# Learned estimates of DFT results for possibly hypothetical materials (not simulated directly)

compound & symmetry & system & theory & change in net magnetisation [μB] \\
\hline
Li6CaN & R32 & neutral Ca vacancy, Ca-rich & ML-r²SCAN & 0.01 \\
MnNi & P4/mmm & neutral Ni vacancy, Ni-rich & ML-r²SCAN & -0.07 \\
orthorhombic BaGe$_{2}$O$_{5}$ & Pbam, No. 55 & neutral oxygen monovacancy, O-rich limit & ML-r²SCAN & 0.00 \\
monoclinic NiMn$_{3}$Si$_{4}$ & P2$_{1}$/m, No. 11 & neutral nickel monovacancy, Ni-rich limit & ML-r²SCAN & 0.01 \\